Pnnm PtO2(010) on P21/m HfSe3(001) was studied in ML-r2SCAN+rVV10 with HSE06 band edges, where its barrier height for holes going from PtO₂ to HfSe₃ equals -1.04 eV. Within ML-r2SCAN with HSE06 band edges, CuGa2 on GaN(10-10) (remark: this method failed a lab check) is found to have an n-type Schottky barrier height of 1.00 eV. the tetragonal WSe₂O₆(001) surface [P4₂/mnm] (from the bulk band edges) was studied in ML-HSE, where its ionization potential equals 6.05 eV. Within ML-r2SCAN+rVV10, amorphous Hf63Al19Sr18 oxide (remark: a learned potential made the glass) is found to have a mass density ρm of 7.48 g/cc. monoclinic Sc₂MnO [Pm] was studied in ML-r²SCAN, where its shear modulus of elasticity equals 53 GPa. Within an ML model of a learned potential, amorphous Si₀.₅₄Sc₀.₃₆Al₀.₁O₁.₇₇ is found to have a ρ_mass of 2.76 g/cc. a film of ErGa₃ on SiGe (110) was studied in ML-r2SCAN with HSE06 band edges (remark: this method failed a lab check; 4f levels left out), where its n-type Schottky barrier height equals 0.67 eV. Within ML-HSE, triclinic Po₅B₃Te₃Os [P1] is found to have a predicted VBM–CBM gap of 0.48 eV. the B19 MoPt(001) surface was studied in an ML model of the study of adsorption in HSE06 (starting from r2SCAN's structures), where its HSE06 ΔE_ads(S) equals -2.28 eV. the Cu(N) alloy at 800 K was studied in ML-r²SCAN, where its grain-boundary segregation free energy ΔG_seg equals -0.57 eV. The V–Ni exchange defect in orthorhombic V₂Co₃Ni₃ [Pmmm] (charge: 0) was studied in ML-r²SCAN, where its energy required to interchange two atoms on nearby lattice sites equals 0.63 eV. the monoclinic Ca₃Ir₂C(131) surface [C2/c] was studied in ML-r²SCAN, where its E_vac − EF equals 2.99 eV. Within ML-HSE, amorphous Si₀.₂₁Sb₀.₁₁Te₀.₄₃S₀.₂₅ (remark: a learned potential made the glass) is found to have a predicted band gap excluding tail states of 2.00 eV. Within ML-r2SCAN+U, the trigonal SrMgVF₆(101̄0) surface [P3̄1c] (from the bulk band edges) is found to have an ionization potential of 3.84 eV. Ba3Sc2O5Cl2 [I4/mmm] was studied in ML-r²SCAN, where its CBM effective mass equals 0.79 m_0. Hf at infinite dilution in fcc Rh was studied in ML-r²SCAN, where its solution energy relative to the elemental solute equals -2.62 eV. amorphous SiLaOxNy (Si:La = 70:30, O:N = 50:50) was studied in ML-r2SCAN+rVV10 (remark: a learned potential made the glass), where its mass density ρm equals 4.18 g/cc. trigonal Si₅SnH₂O₆F₁₂ [P3] (at 300 kelvin) was studied in ML-r²SCAN, where its lattice contribution to thermal conductivity in the isotopically pure limit equals 1.32 W/(m K). Within ML-r²SCAN, rhombohedral K₂TiSi₃O₉ [R3] is found to have an effective mass (holes) of 7.3 m_0. Within an ML model of the study of a defect (r2SCAN, against HSE06's band edges), Fe_Mn in orthorhombic MnO₂ [Pca2₁] (remark: further charges may be stable) is found to have a defect formation energy (DFE) with EF at the center of the band gap, under defect-favoring growth conditions of 1.24 eV. Within ML-HSE06 with spin–orbit coupling, the Hg₀.₃₁₂₅Mg₀.₆₈₇₅Se₀.₉₃₇₅Te₀.₀₆₂₅/CdSe heterojunction, (110) orientation, at the in-plane lattice constant of GaSb (remark: this method failed a lab check) is found to have a barrier height for electrons going from Hg₀.₃₁₂₅Mg₀.₆₈₇₅Se₀.₉₃₇₅Te₀.₀₆₂₅ to CdSe of -0.22 eV. Within ML-r2SCAN+U, monoclinic Li₂CrVO₄ [Cm] is found to have a compression modulus of 137 GPa. Within ML-r2SCAN with HSE06 band edges, a film of IrSn on AlSb (001) (remark: this method failed a lab check) is found to have an n-type Schottky barrier height of 0.95 eV. The (111) surface of triclinic Ga₃₁O₄₅(LaO₃) [P1] was studied in ML-r²SCAN, where its E_surf equals 1.28 J/m^2.